Sr3HfZr5Ga6Cu9 in Cmmm; ML-r2SCAN meta-GGA; K$_{0}$: 83 GPa
PaCuAu$_{2}$F$_{17}$ in P$\bar{1}$; ML-r²SCAN+rVV10; K$_{0}$: 24 GPa
Zr$_{12}$Ru$_{12}$RhAu$_{7}$ in R3m; ML-r2SCAN meta-GGA; K$_{0}$: 191 GPa
HgAuTe$_{2}$ in R$\bar{3}$m; ML-r²SCAN+rVV10; K$_{0}$: 62 GPa
Sr$_{4}$RhBi$_{12}$ in Im$\bar{3}$m; ML-r2SCAN meta-GGA; K$_{0}$: 47 GPa
CdZnSb$_{4}$ in P4$_{1}$; ML-r²SCAN+rVV10; K$_{0}$: 42 GPa
ScHf$_{2}$N in P4$_{1}$; ML-r2SCAN meta-GGA; K$_{0}$: 134 GPa
TiPdAuIn in F$\bar{4}$3m; ML-r2SCAN meta-GGA; K$_{0}$: 149 GPa
Ac$_{2}$MnSe$_{4}$ in Fd$\bar{3}$m; ML-r²SCAN+rVV10; K$_{0}$: 50 GPa
AgSn2Bi3 in P63/mmc; ML-r²SCAN+rVV10; K$_{0}$: 55 GPa
Ba$_{5}$Sc$_{2}$C$_{7}$ in P$\bar{1}$; ML-r2SCAN meta-GGA; K$_{0}$: 37 GPa
ZnSb$_{4}$ in P2$_{1}$/c; ML-r2SCAN meta-GGA; K$_{0}$: 36 GPa
C$_{2}$H$_{6}$CdO$_{6}$ (cadmium formate dihydrate) in P2$_{1}$/c; ML-r²SCAN+rVV10; K$_{0}$: 30 GPa
GaSbTe$_{3}$ in P2$_{1}$/m; ML-r²SCAN+rVV10; K$_{0}$: 23 GPa
InSbSe in Pnma; ML-r2SCAN meta-GGA; K$_{0}$: 19 GPa
LiCaScF$_{6}$ in P$\bar{1}$; ML-r2SCAN meta-GGA; K$_{0}$: 65 GPa
Pd$_{3}$PtSe$_{4}$ in P4$_{2}$/m; ML-r2SCAN meta-GGA; K$_{0}$: 111 GPa
RuTeSe in P2$_{1}$/c; ML-r2SCAN meta-GGA; K$_{0}$: 124 GPa
YTm$_{3}$Ga$_{6}$Co$_{48}$B$_{18}$ in R$\bar{3}$m; ML-DFT (PBEsol); K$_{0}$: 236 GPa
CaSAs$_{12}$ in Fm$\bar{3}$m; ML-r2SCAN meta-GGA; K$_{0}$: 52 GPa
In3Sn8AsSe12 in Pnma; ML-r2SCAN meta-GGA; K$_{0}$: 24 GPa
ScCoNiZn in F-43m; ML-DFT (PBEsol); K$_{0}$: 149 GPa
NaMg$_{5}$Cr$_{4}$Si$_{5}$O$_{20}$(AsO$_{4}$) in I$\bar{4}$c2; ML-r²SCAN+U; K$_{0}$: 155 GPa
Th$_{3}$Tl$_{5}$ in Cmcm; ML-r2SCAN meta-GGA; K$_{0}$: 76 GPa
Pd$_{2}$PtSe$_{2}$S$_{2}$ in P222$_{1}$; ML-r²SCAN+rVV10; K$_{0}$: 91 GPa
Y4Mo4W3 in P4/mmm; ML-r2SCAN meta-GGA; K$_{0}$: 109 GPa
Y$_{9}$Sc$_{5}$Ta$_{5}$N$_{10}$O$_{10}$ in P$\bar{3}$m1; ML-r2SCAN meta-GGA; K$_{0}$: 202 GPa
Ca2SiS4 in Pnma; ML-r²SCAN+rVV10; K$_{0}$: 49 GPa
Sc$_{2}$Ni$_{3}$PtSi$_{4}$ in P$\bar{4}$m2; ML-r2SCAN meta-GGA; K$_{0}$: 165 GPa
NiAuGa in Cmcm; ML-r2SCAN meta-GGA; K$_{0}$: 153 GPa
PbSr(BO$_{3}$)$_{2}$ in R$\bar{3}$; ML-r²SCAN+rVV10; K$_{0}$: 112 GPa
BaLi$_{12}$Np$_{4}$Pb$_{7}$S$_{24}$ in C2/m; ML-r²SCAN+D4; K$_{0}$: 45 GPa